Neural-network predictions for possibly hypothetical materials (not calculations):

When MgZr2Ca (space group P4mm) is calculated with ML-r2SCAN, the width of hyperbolic range is 0.00 eV.

When TaNbMo2Si4 (space group Amm2) is calculated with ML-r2SCAN, the width of hyperbolic range is 0.00 eV.

When Sn4Pd3Mg (space group Cm) is calculated with ML-r2SCAN, the width of hyperbolic range is 0.00 eV.

When La3OS (space group Cmcm) is calculated with ML-r2SCAN, the width of hyperbolic range is 0.00 eV.

When Co2Sn21Te3Ir14 (space group P63/mmc) is calculated with ML-r2SCAN, the width of hyperbolic range is 0.00 eV.

When Rh2GeAs (space group Pmn21) is calculated with ML-r2SCAN, the width of hyperbolic range is 0.18 eV.

We ran ML-r2SCAN on CaY2Mg3 (space group Pm) and found that its width of hyperbolic range is 0.00 eV.

When Os3Au2RhZrLa2 (space group Amm2) is calculated with ML-r2SCAN, the width of hyperbolic range is 0.00 eV.

We ran ML-r2SCAN on Sr2NdSi2SnGe4Pt3 (space group P-6m2) and found that its width of hyperbolic range is 0.00 eV.

We ran ML-r2SCAN on CoTaB2 (space group Pnma) and found that its width of hyperbolic range is 0.00 eV.

When Mg2Y (space group I4/mmm) is calculated with ML-r2SCAN, the width of hyperbolic range is 0.00 eV.

When Sc12Ge3Ga (space group P3m1) is calculated with ML-r2SCAN, the width of hyperbolic range is 0.00 eV.

We ran ML-r2SCAN+rVV10 on GeY2CuS4 (space group Cmcm) and found that its width of hyperbolic range is 0.63 eV.

When Au2PdMn (space group P4/mmm) is calculated with ML-r2SCAN, the width of hyperbolic range is 0.00 eV.

We ran ML-r2SCAN on Th4Ir3Sc2 (space group P21/c) and found that its width of hyperbolic range is 0.00 eV.

We ran ML-r2SCAN on Ru3Rh2Zr3 (space group P1) and found that its width of hyperbolic range is 0.00 eV.

When Sn3SeTe2 (space group C2/c) is calculated with ML-r2SCAN+rVV10, the width of hyperbolic range is 0.00 eV.

When TeSc2Rh3 (space group P4/mmm) is calculated with ML-r2SCAN, the width of hyperbolic range is 0.00 eV.

When Ta2Rb (space group P63/mmc) is calculated with ML-r2SCAN, the width of hyperbolic range is 0.00 eV.

When Mg6NiSr2 (space group P-3m1) is calculated with ML-r2SCAN, the width of hyperbolic range is 0.00 eV.

When Sr2Zr6Ga6SbRh3 (space group P1) is calculated with ML-r2SCAN, the width of hyperbolic range is 0.00 eV.

When Pb2Nb2C (space group P-3m1) is calculated with ML-r2SCAN, the width of hyperbolic range is 0.11 eV.

When IrInSrSi2 (space group I-4m2) is calculated with ML-r2SCAN, the width of hyperbolic range is 0.00 eV.

When ReIr3 (space group P4/mmm) is calculated with ML-r2SCAN, the width of hyperbolic range is 0.00 eV.